Neural-network predictions for known or invented materials (not simulated directly):

Within ML-r2SCAN with HSE06 band edges, a Ca$_{Cd}$ center in Cd$_{2}$Ag$_{8}$Sn$_{4}$Se$_{7}$S$_{7}$ [Cc] (defect formation energy minimized over growth conditions) (remark: further charges may be stable) is found to have a formation energy with the Fermi level at midgap of 0.58 eV.
Within an ML model of the study of a defect (r2SCAN+rVV10, against HSE06's band edges, with one trapped carrier's self-interaction removed), a Ge$_{S}$ center in ZnS [P6$_{3}$mc] (remark: further charges may be stable) is found to have an E$_{f}$(defect) at E$_{F}$ = (E$_{V}$ + E$_{C}$)/2 for the most favorable chemical potentials of 2.68 eV.
A H$_{i}$ center in Ag$_{3}$VTe$_{4}$ [P$\bar{4}$3m] was studied in an ML model of the study of a defect (r2SCAN, against HSE06's band edges) (remark: further charges may be stable), where its E$_{f}$(defect) at E$_{F}$ = (E$_{V}$ + E$_{C}$)/2 for the most favorable chemical potentials equals 1.50 eV.
Within ML-r2SCAN with HSE06 band edges, a Cu$_{i}$ center in SrCO$_{2}$ [R$\bar{3}$m] (defect formation energy minimized over growth conditions) (remark: further charges may be stable) is found to have a formation energy with the Fermi level at midgap of 2.61 eV.
A H$_{i}$ center in ordered Mg$_{0.125}$Cd$_{0.875}$O [P3m1] (defect formation energy minimized over growth conditions) was studied in ML-r2SCAN with HSE06 band edges (remark: further charges may be stable), where its formation energy with the Fermi level at midgap equals -0.57 eV.
Interstitial Fe in NaFeVSe3 [P21/m] was studied in an ML model of the study of a defect (r2SCAN+rVV10, against HSE06's band edges) (remark: further charges may be stable), where its E$_{f}$(defect) at E$_{F}$ = (E$_{V}$ + E$_{C}$)/2 for the most favorable chemical potentials equals 1.52 eV.
Within ML-r2SCAN+rVV10 with HSE06 band edges, interstitial Se in CuSbSe2 [Pnma] (in the growth that favours it most) (remark: further charges may be stable) is found to have a formation energy with the Fermi level at midgap of 1.96 eV.
Within ML-r2SCAN+rVV10 with HSE06 band edges, a Sb$_{Se}$ center in AgFeSe$_{2}$ [Ibam] (defect formation energy minimized over growth conditions) (remark: further charges may be stable) is found to have a formation energy with the Fermi level at midgap of 1.55 eV.
Within ML-r2SCAN+rVV10 with HSE06 band edges, a Sn$_{Ge}$ center in BeAl$_{2}$GeAs$_{4}$ [I$\bar{4}$2m] (defect formation energy minimized over growth conditions) (remark: further charges may be stable) is found to have a formation energy with the Fermi level at midgap of 0.09 eV.
A Mn$_{Ca}$ center in CaGeO$_{3}$ [P$\bar{1}$] (defect formation energy minimized over growth conditions) was studied in ML-r2SCAN with HSE06 band edges (remark: further charges may be stable), where its formation energy with the Fermi level at midgap equals 0.25 eV.
Within an ML model of the study of a defect (r2SCAN+rVV10, against HSE06's band edges), a H$_{i}$ center in Au$_{3}$NbTe$_{4}$ [P$\bar{4}$3m] (remark: further charges may be stable) is found to have an E$_{f}$(defect) at E$_{F}$ = (E$_{V}$ + E$_{C}$)/2 for the most favorable chemical potentials of 1.48 eV.
A Se$_{S}$ center in ordered ZnS$_{0.5}$Se$_{0.5}$ [I$\bar{4}$2d] (defect formation energy minimized over growth conditions) was studied in ML-r2SCAN+rVV10 with HSE06 band edges (remark: further charges may be stable), where its formation energy with the Fermi level at midgap equals 0.02 eV.
Within an ML model of the study of a defect (r2SCAN, against HSE06's band edges), a H$_{i}$ center in In$_{4}$GeSe$_{4}$ [Pa$\bar{3}$] (remark: further charges may be stable) is found to have an E$_{f}$(defect) at E$_{F}$ = (E$_{V}$ + E$_{C}$)/2 for the most favorable chemical potentials of 0.95 eV.
Within an ML model of the study of a defect (r2SCAN+rVV10, against HSE06's band edges, with one trapped carrier's self-interaction removed), a F$_{Se}$ center in CdZn$_{2}$Se$_{3}$ [Cc] (remark: further charges may be stable) is found to have an E$_{f}$(defect) at E$_{F}$ = (E$_{V}$ + E$_{C}$)/2 for the most favorable chemical potentials of 1.00 eV.
Within ML-r2SCAN+rVV10 with HSE06 band edges, a F$_{S}$ center in K$_{2}$SrCd$_{2}$S$_{4}$ [C2/m] (defect formation energy minimized over growth conditions) (remark: further charges may be stable) is found to have a formation energy with the Fermi level at midgap of 0.86 eV.
Zn on La's site in LaMg3Sb3 [R-3] was studied in an ML model of the study of a defect (r2SCAN+rVV10, against HSE06's band edges) (remark: further charges may be stable), where its E$_{f}$(defect) at E$_{F}$ = (E$_{V}$ + E$_{C}$)/2 for the most favorable chemical potentials equals 1.22 eV.
Within ML-r2SCAN with HSE06 band edges, an In$_{Zn}$ center in tri-alpha-PbO2-type ZnTa$_{2}$O$_{6}$ (defect formation energy minimized over growth conditions) (remark: further charges may be stable) is found to have a formation energy with the Fermi level at midgap of -0.94 eV.
A Cu$_{Hg}$ center in CuHg$_{2}$GaSe$_{4}$ [I$\bar{4}$] (defect formation energy minimized over growth conditions) was studied in ML-r2SCAN with HSE06 band edges (remark: further charges may be stable), where its formation energy with the Fermi level at midgap equals 0.28 eV.
Within ML-r2SCAN+rVV10 with HSE06 band edges, a V$_{Ba}$ center in BaHgTe$_{2}$ [Pmc2$_{1}$] (defect formation energy minimized over growth conditions) (remark: further charges may be stable) is found to have a formation energy with the Fermi level at midgap of 1.29 eV.
Within ML-r2SCAN with HSE06 band edges, a C$_{Se}$ center in RuPSe [P2$_{1}$/c] (defect formation energy minimized over growth conditions) (remark: further charges may be stable) is found to have a formation energy with the Fermi level at midgap of 3.72 eV.
Within ML-r2SCAN with HSE06 band edges, interstitial Au in CaCO3 [Pmmn] (in the growth that favours it most) (remark: further charges may be stable) is found to have a formation energy with the Fermi level at midgap of 4.20 eV.
Interstitial Cu in Sc2O2S [P63/mmc] (in the growth that favours it most) was studied in ML-r2SCAN with HSE06 band edges (remark: further charges may be stable), where its formation energy with the Fermi level at midgap equals 2.77 eV.
An As$_{O}$ center in BaSb$_{2}$O$_{6}$ [P$\bar{3}$1m] (defect formation energy minimized over growth conditions) was studied in ML-r2SCAN with HSE06 band edges (remark: further charges may be stable), where its formation energy with the Fermi level at midgap equals 3.60 eV.
Within ML-r2SCAN with HSE06 band edges, Zr on Sn's site in ZrSn2O6 [C2/m] (in the growth that favours it most) (remark: further charges may be stable) is found to have a formation energy with the Fermi level at midgap of 0.04 eV.